Zn3(AsO4)2 (P-1) was studied in ML-DFT (r2SCAN), where its energy of zero-point lattice vibrations equals 70.4 meV per atom.